Surrogate-model predictions

estimated r²SCAN+rVV10 gives I4/mcm Ta5Si3(211) on I41md TaP(103) a work of separation of 3.4 J m⁻².
estimated r²SCAN+rVV10 predicts that P4/nmm Bi2OS2(001) on Pa-3 RuS2(100) has a work of separation of 1.2 J m⁻².
estimated r²SCAN+rVV10 gives cubic LaZn(100) with a tetragonal iron platinum (100) overlayer a work of separation of 3.7 J m⁻².
estimated r²SCAN+rVV10 predicts that F-43m TiPtGe(100) on I-4 ZnIn2Se4(100) has a work of separation of 1.6 J m⁻².
estimated r²SCAN+rVV10 gives trigonal germanium dioxide (10-10) with an orthorhombic gadolinium scandate (110) overlayer a work of separation of 2.6 J m⁻².
estimated r²SCAN+rVV10 gives In(101) on CoSi2(111) (fluorite structure) (remark: this method has passed no lab check, and failed one on pairs that react) a work of separation of 1.8 J m⁻².
estimated r²SCAN+rVV10 gives Fd-3m Bi2Ir2O7(111) on Fm-3m Mg2Sn(111) (remark: this method failed a lab check: work of separation) a work of separation of 2 J m⁻².
estimated r²SCAN+rVV10 predicts that orthorhombic Ag2BaSnS4(100) with an orthorhombic Ru2Si(010) overlayer (remark: this method failed a lab check: work of separation) has a work of separation of 1.9 J m⁻².
estimated r²SCAN+rVV10 gives rhenium(0001) on α-silicon nitride-type silicon nitride (10−10) (remark: this method failed its lab check) a work of separation of 2.7 J m⁻².
estimated r²SCAN+rVV10 gives rhombohedral barium hexafluoronickelate(IV) (11-20) with a monoclinic yttrium orthosilicate (10-1) overlayer a work of separation of 1 J m⁻².
estimated r²SCAN+rVV10 predicts that tetragonal Na2HgO2(110) with a tetragonal thallium indium ditelluride (110) overlayer has a work of separation of 0.4 J m⁻².
estimated r²SCAN+rVV10 gives hafnium(0001) on magnesium tungstate (010) (remark: this method failed a lab check: a work of adhesion's change between two substrates) a work of separation of 2.3 J m⁻².